Values estimated by a neural network (not simulated directly):

RaMnPd3F12 in P4/mmm was studied in ML-r²SCAN, where its reflection dip wavelength λ_dip equals 547 nm.
Within ML-r2SCAN+rVV10, La4Zn2Te6Ir3Pt2 in R3m, No. 160 is found to have a reflection dip wavelength λ_dip of 523 nm.
SrAuZn2Ga in Imm2, No. 44 was studied in ML-r²SCAN, where its reflection dip wavelength λ_dip equals 626 nm.
ScHf2Ga6 in P6/mmm, No. 191 was studied in ML-r²SCAN, where its reflection dip wavelength λ_dip equals 493 nm.
Within ML-r²SCAN, Cu2AgSc2 in P-1, No. 2 is found to have a reflection dip wavelength λ_dip of 440 nm.
Zr2IrPd16 in R3m was studied in ML-r²SCAN, where its reflection dip wavelength λ_dip equals 494 nm.
Na3Cu4S4 in Pbam was studied in ML-r²SCAN, where its reflection dip wavelength λ_dip equals 642 nm.
Sr3Nb5Sn3O17 in P-1, No. 2 was studied in ML-r²SCAN, where its reflection dip wavelength λ_dip equals 559 nm.
TaGeCo4 in P3m1, No. 156 was studied in ML-r²SCAN, where its reflection dip wavelength λ_dip equals 494 nm.
Sc3Pd4Al2 in P-3m1, No. 164 was studied in ML-r²SCAN, where its reflection dip wavelength λ_dip equals 443 nm.
SrAu2InAl in P4/nmm, No. 129 was studied in ML-r²SCAN, where its reflection dip wavelength λ_dip equals 644 nm.
TaV2Zn2CrFe2 in P-6m2, No. 187 was studied in ML-r²SCAN, where its reflection dip wavelength λ_dip equals 496 nm.
Within ML-r²SCAN, Zr18Ti6Al8Bi3P in P-62m, No. 189 is found to have a reflection dip wavelength λ_dip of 487 nm.
Within ML-r2SCAN+rVV10, ZrTeS in P21/m, No. 11 is found to have a reflection dip wavelength λ_dip of 428 nm.
Within ML-r²SCAN, CaTi2Ir2 in I4/mmm, No. 139 is found to have a reflection dip wavelength λ_dip of 471 nm.
Ba3Ag3Al8 in Immm was studied in ML-r²SCAN, where its reflection dip wavelength λ_dip equals 591 nm.